# Output of a DFT surrogate for materials that may not exist (not calculations)

- Th5C4F in C2/m, (001) surface: ML-r2SCAN work function Φ 2.53 eV
- TiN (001) on top of LaAlO$_{3}$ (10$\bar{1}$0): ML-r2SCAN+rVV10 with HSE06 band edges n-type Schottky barrier 0.88 eV